Properties predicted by machine learning for known or invented materials (not first-principles results):

[ML-DFT-r2SCAN] Y2Pd3Sn5 (space group Cmc21), Va_Pd^{0}, Pd-rich: energy of formation = 1.47 eV
[ML-DFT-r2SCAN] YbPd2Al3 (space group P6/mmm), Va_Pd^{0}, Pd-rich: energy of formation = 2.35 eV
[ML-DFT-r2SCAN] Bi2Pt2O7 (space group Fd-3m), neutral O vacancy, O-rich: energy of formation = 1.99 eV
[ML-DFT-r2SCAN] Ti5Pd3 (space group P4/mmm), Va_Pd^{0}, Pd-rich: energy of formation = 2.11 eV
[ML-DFT-r2SCAN] Cr2GeO4 (space group Fd-3m), neutral O vacancy, O-rich: energy of formation = 4.02 eV
[ML-DFT-r2SCAN] Sc2RuAu (space group Fm-3m), Va_Au^{0}, Au-rich: energy of formation = 1.57 eV
[ML-DFT-r2SCAN] Sm2CoInO6 (space group P21/c), Va_O^{0}, O-rich: energy of formation = 4.41 eV
[ML-DFT-r2SCAN] VPt (space group P4/mmm), neutral Pt vacancy, Pt-rich: energy of formation = 3.62 eV